Machine-learning estimates, not calculations

Crystal, Theory, Remark, Work of separation [J/m²]
I4/mcm AgAuF4 (100) with a Fm-3m ScAs (100) overlayer, estimated r²SCAN+rVV10, this method failed a lab check: work of separation, 2.4
Pm-3m HoRh (111) with a P63/mmc Re (0001) overlayer, estimated r²SCAN+rVV10, -, 3.9
P63/mmc PdTe (0001) with a P63/mcm Ti5Si3 (0001) overlayer, estimated r²SCAN+rVV10, -, 4.2
P63/mmc PdTe(10-10) on Fd-3m YNi2(110), estimated r²SCAN+rVV10, -, 2.7
P63/mmc LiO(0001) on P63/mmc Sc2O2S(0001), estimated r²SCAN+rVV10, -, 0.8
Pnma Li3PO4 (100) with a Cmcm CaAg (010) overlayer, estimated r²SCAN+rVV10, this method failed a lab check: work of separation, 0.9
I4/mmm VNi3(112) on P21/m NbSe3(10-1), estimated r²SCAN+rVV10, -, 1.6
P63/mmc Nb4AlC3 (0001) with a Pm-3m HoHg (111) overlayer, estimated r²SCAN+rVV10, -, 3.2
P63/mmc Li3As (0001) with an Im-3m Mo (110) overlayer, estimated r²SCAN+rVV10, this method failed a lab check: work of separation, 1.5
Pnnm FeP2 (101) with a Fm-3m Cu (100) overlayer, estimated r²SCAN+rVV10, this method failed a lab check: work of separation, 3
Fd-3m LaRh2 (110) with a Fd-3m Bi2Ir2O7 (110) overlayer, estimated r²SCAN+rVV10, -, 3.1
P-3m1 Ba5Nb4O15 (0001) with a R-3m Ba3V2O8 (0001) overlayer, estimated r²SCAN+rVV10, -, 1.5